Machine-learning estimates, not calculations

## HgIn(01$\bar{1}$2)/FeAl$_6$(001) junction
ML-r2SCAN+rVV10 results
work of separation: 1.6 J/m²

## TaRu(110)/Ta$_2$C(0001) junction
ML-r2SCAN+rVV10 results
work of separation: 5.6 J/m²

## Tc(10$\bar{1}$0)/NbP(001) junction
ML-r2SCAN+rVV10 results
work of separation: 4.7 J/m²

## Fm-3m Co2MnSi(111) on P63/mmc WSe2(0001)
ML-r2SCAN+rVV10 results
remark: this method failed a lab check: work of separation
work of separation: 1.1 J/m²

## P6/mmm BaAg5(10-10) on P63/mmc Tl(0001)
ML-r2SCAN+rVV10 results
work of separation: 1.2 J/m²

## ScB$_2$(0001)/NaF(100) junction
ML-r2SCAN+rVV10 results
remark: this method failed a lab check: work of separation
work of separation: 0.4 J/m²

## I4/mmm In(101) on Fdd2 Sr3As4(010)
ML-r2SCAN+rVV10 results
remark: this method failed a lab check: work of separation
work of separation: 0.7 J/m²

## Pm-3m TiRu(111) on P63/mmc Al5C3N(0001)
ML-r2SCAN+rVV10 results
remark: this method failed a lab check: work of separation
work of separation: 2.4 J/m²

## YbIn(100)/TiRu(111) junction
ML-r2SCAN+rVV10 results
work of separation: 3.7 J/m²

## AlN(10$\bar{1}$0)/TeO$_3$(01$\bar{1}$2) junction
ML-r2SCAN+rVV10 results
work of separation: 2.4 J/m²

## Nb$_4$N$_5$(100)/TaNi$_2$(001) junction
ML-r2SCAN+rVV10 results
work of separation: 3.2 J/m²

## CuMnAs(100)/Zr(10$\bar{1}$1) junction
ML-r2SCAN+rVV10 results
work of separation: 3.3 J/m²